# Estimates from a network trained on simulations for real and hypothetical materials (not calculations)

With ML-r2SCAN+U+rVV10, we obtain for VCl₂O [Amm2, No. 38] an electron effective mass of 4.6 m_e.